Estimates, from a fitted model

# ML-estimated formation enthalpy [eV per atom]; ML-estimated thermal conductivity [W/(m K)]
V-Sn compound V₃Sn₅, -0.11, 2.72
Ca-Pt compound CaPt, -0.9, 92
RhAl2, -0.8, 43.8
KSn2Br5, -1.1, 0.498
Ba₅CrO₈ (barium chromium oxide), -2.8, 1.19
FeSi₃ (iron silicide), -0.24, 10.3
GeS₀.₉Se₀.₁, -0.34, 1.46
Hg3Bi, -0.02, 14.0
Mg2O [P4/nmm], -1.9, 58
RuC, 0.11, 73
Mg-Bi compound MgBi, -0.27, 16.2
YIO, -3.0, 3.53
Mg2Ti, -0.01, 23.8
Na₄Pr₂H₄Pd₃, -0.45, 23.4
La-Co compound La₂Co₁₇, -0.05, 16.7
TaCoO₄ (tantalum cobalt oxide), -2.3, 5.3
Dy₂Te₂O₉ [P-1, #2], -2.3, 3.29
Bi₃Br₈ (bismuth bromide), -0.70, 0.486
Ag3CuYb2, -0.24, 43.2
Sr₃SmAsW₃O₁₆, -2.7, 1.69
V₇F₁₆ (vanadium fluoride), -3.1, 3.64
NaCoS₂ (sodium cobalt sulfide), -0.8, 4.64
Hf-Al-Zn compound HfAl₁.₁₉Zn₁.₈₁, -0.42, 44.0
NbV1.59Cu0.41, -0.05, 14.6
MgPt2, -0.60, 42.7
NaSc₁.₇₉Sb₀.₂₁O₄, -3.2, 3.80
KC₃O₆F, -1.6, 1.40
Sc₀.₇V₀.₃O₂ (scandium vanadium oxide), -3.3, 4.56
I₂O₇, -0.14, 5.6
GeH₄O₂Cl₂, -1.0, 1.46
Yb-Ru compound YbRu₅, -0.03, 24.4
ScGaCo2, -0.47, 38.3